Output of a DFT surrogate for materials that may not exist.

ML-r2SCAN+rVV10 predicts that a (110) slab of tetragonal PbY5Te4 (space group No. 87) has a surface energy σ of 0.80 J m⁻².

ML-r2SCAN predicts that the (10-10) surface of Zr2SnC (space group P63/mmc) has a surface energy σ of 1.58 J m⁻².

ML-r2SCAN+D4 gives a (20-1) slab of monoclinic SnNbS6 (space group No. 12) a surface energy σ of 0.16 J m⁻².

ML-r2SCAN+rVV10 predicts that a (102) slab of tetragonal BaCdSi2As4 (space group No. 82) has a surface energy σ of 0.69 J m⁻².

ML-r2SCAN predicts that the (100) surface of AlCu7 (space group Im-3m) has a surface energy σ of 1.74 J m⁻².

ML-LDA gives a (100) slab of tetragonal Sc14Ti12Zn3Ga7 (space group No. 141) a surface energy σ of 1.71 J m⁻².

ML-r2SCAN gives a (20-1) slab of monoclinic Cr2Pd2Pt (space group No. 12) a surface energy σ of 1.88 J m⁻².

ML-r2SCAN gives a (110) slab of cubic As53Se (space group No. 216) a surface energy σ of 0.32 J m⁻².